Neural-network predictions for known or invented materials (not simulated directly).

When crystalline Nb3Cu on amorphous HfO2 is calculated with ML-DFT (r2SCAN) (remark: a learned potential made the glass; this method failed a lab check), the effective work function (EWF) is 3.8 eV. We ran ML-DFT (r2SCAN) on Co3Mo in contact with HfSiO4 (remark: a learned potential made the glass; this method failed a lab check) and found that its effective work function (EWF) is 4.4 eV. When largely disordered Al in contact with ZrO2 is calculated with ML-DFT (r2SCAN) (remark: a learned potential made the glass; this method failed a lab check), the effective work function (EWF) is 3.6 eV. When Mo3Cd in contact with SiO2 is calculated with ML-DFT (r2SCAN) (remark: a learned potential made the glass; this method failed a lab check), the effective work function (EWF) is 3.9 eV. We ran ML-DFT (r2SCAN) on Pt3Ca on amorphous Al2O3 (remark: a learned potential made the glass; this method failed a lab check) and found that its effective work function (EWF) is 3.9 eV. We ran ML-DFT (r2SCAN) on ZnAl on amorphous SiO2 (remark: a learned potential made the glass; this method failed a lab check) and found that its effective work function (EWF) is 4.0 eV. We ran ML-DFT (r2SCAN) on Mn3Ir in contact with HfSiO4 (remark: a learned potential made the glass; this method failed a lab check) and found that its effective work function (EWF) is 4.6 eV. We ran ML-DFT (r2SCAN) on crystalline Nb3ScC4 in contact with ZrO2 (remark: a learned potential made the glass; this method failed a lab check) and found that its effective work function (EWF) is 4.0 eV. We ran ML-DFT (r2SCAN) on Re3Mg in contact with Al2O3 (remark: a learned potential made the glass; this method failed a lab check) and found that its effective work function (EWF) is 3.5 eV. We ran ML-DFT (r2SCAN) on Ba3Pt in contact with ZrO2, with 7 interfacial O atoms per nm² (remark: a learned potential made the glass; this method failed a lab check) and found that its effective work function (EWF) is 3.6 eV. We ran ML-DFT (r2SCAN) on largely disordered SrZr on amorphous HfO2 with 4.5 O/nm² between them (remark: a learned potential made the glass; this method failed a lab check) and found that its effective work function (EWF) is 3.3 eV. When ZrW in contact with SiO2 is calculated with ML-DFT (r2SCAN) (remark: a learned potential made the glass; this method failed a lab check), the effective work function (EWF) is 3.7 eV. When Be3Zn in contact with Al2O3, with 4.5 interfacial O atoms per nm² is calculated with ML-DFT (r2SCAN) (remark: a learned potential made the glass; this method failed a lab check), the effective work function (EWF) is 3.7 eV. We ran ML-DFT (r2SCAN) on Nb3Co in contact with SiO2 (remark: a learned potential made the glass; this method failed a lab check) and found that its effective work function (EWF) is 3.9 eV. When ReCr on amorphous ZrO2 is calculated with ML-DFT (r2SCAN) (remark: a learned potential made the glass; this method failed a lab check), the effective work function (EWF) is 4.2 eV. When Ru3Zn in contact with Al2O3 is calculated with ML-DFT (r2SCAN) (remark: a learned potential made the glass; this method failed a lab check), the effective work function (EWF) is 4.2 eV. When BiHf in contact with HfO2 is calculated with ML-DFT (r2SCAN) (remark: a learned potential made the glass; this method failed a lab check), the effective work function (EWF) is 3.6 eV. We ran ML-DFT (r2SCAN) on Mo3W in contact with HfO2 (remark: a learned potential made the glass; this method failed a lab check) and found that its effective work function (EWF) is 3.8 eV. When crystalline NbZr in contact with Al2O3 is calculated with ML-DFT (r2SCAN) (remark: a learned potential made the glass; this method failed a lab check), the effective work function (EWF) is 3.7 eV. When NiAl in contact with SiO2 is calculated with ML-DFT (r2SCAN) (remark: a learned potential made the glass; this method failed a lab check), the effective work function (EWF) is 4.1 eV. When Hf3Re on amorphous HfO2 is calculated with ML-DFT (r2SCAN) (remark: a learned potential made the glass; this method failed a lab check), the effective work function (EWF) is 3.5 eV. When crystalline Al3Rh on amorphous HfO2 with 7 O/nm² between them is calculated with ML-DFT (r2SCAN) (remark: a learned potential made the glass; this method failed a lab check), the effective work function (EWF) is 3.5 eV. We ran ML-DFT (r2SCAN) on crystalline Cr3Mn in contact with Al2O3 (remark: a learned potential made the glass; this method failed a lab check) and found that its effective work function (EWF) is 4.2 eV. When Al3La in contact with SiO2 is calculated with ML-DFT (r2SCAN) (remark: a learned potential made the glass; this method failed a lab check), the effective work function (EWF) is 3.3 eV.